Crystal & Space group & System & Theory & Result \\
\hline
ordered Pd₂Sb₀.₅As₀.₅ & #36 & - & ML-PBEsol + spin-orbit coupling & electrical resistivity at 300 K 51 μΩ cm \\
Ag1 B1 Co2 O4 & #14 & neutral oxygen vacancy (V(O)), O-rich conditions & ML-HSE06 & E_f 3.97 eV \\